Zr4Rh3Au (Imm2)
functional: ML-DFT (r2SCAN)
CIELAB lightness: 77.1

BaZnOS (P3m1), (10-10) surface
functional: ML-r²SCAN+rVV10
energy of occupied surface states above the valence band maximum: 0.213 eV

C13H15NO (P-1)
functional: ML-r²SCAN+rVV10
elastic stiffness C66: 7.1 GPa

RbMnHP3O10 (C2)
functional: ML-r²SCAN+U
maximum local magnetic moment: 3.38 μ_B